Estimates, from a fitted model

# ML-estimated band gap [eV]; ML-estimated bulk modulus [GPa]
ZnBi₂WSe₂S₄ | 1.03 46.9
CaIn₂Cu₂MoS₈ | 1.49 46.8
SeI (Fdd2, #43) | 1.77 9.3
Ca2Zn2Bi2O | 0.45 53
SmIn0.92Ga0.08O3 | 4.25 167
K₂Hg₃Sn₀.₀₄Ge₁.₉₆S₈ | 2.67 24.6
GaP0.25Sb0.75 | 0.94 65
SrGd₀.₇₅Nd₀.₂₅TlTe₃ | 1.50 30.5
BiAs₀.₀₄P₀.₉₆O₄ (P2₁/c, #14) | 3.84 89
Yb2GeSe4 | 1.28 54
OSSn | 2.41 60
K3InSe3 | 2.60 18.3
BaTiP₂ (P4/nmm, #129) | 0.67 59
Ga₁.₆₂Co₀.₃₈O₃ | 3.40 201
selenium monoxide | 3.07 18.6
IrS₁.₉₄O₀.₀₆ | 0.87 143